Estimates for ideal, clean interfaces

| compound | functional | work of separation [J m⁻²] |
|---|---|---|
| Pm3̄m TlBr(110)/P6₃/mmc WS₂(0001) interface | ML-estimated r2SCAN+rVV10 | 0.3 |